Machine-learning estimates, not calculations

Formula & Method & Remark & Work of separation [J/m²] \\
\hline
Fm-3m Li2O(111) on Cmc21 Zn2PN3(100) & ML-estimated r²SCAN+rVV10 & - & 0.95 \\
P63/mmc MoSe2(0001) on P212121 BaGeO3(001) & ML-estimated r²SCAN+rVV10 & - & 0.36 \\
film of Mg$_2$Si(111) on InSb(111)A & ML-estimated r²SCAN+rVV10 & - & 1.01 \\
film of YMg(100) on LaCuOSe(100) & ML-estimated r²SCAN+rVV10 & this method failed a lab check: work of separation & 2.12 \\